Formula, Theory, Remark, Result
"amorphous Sn–Te–S (28 at.% Sn, 7 at.% Te and 65 at.% S)", ML-r2SCAN, a learned potential made the glass, static dielectric constant 13.2
amorphous Ga0.9Hf0.1O1.13N0.28/germanium gate stack, ML-r2SCAN with hybrid band edges, a learned potential made the glass; this method failed a lab check, electron barrier 0.51 eV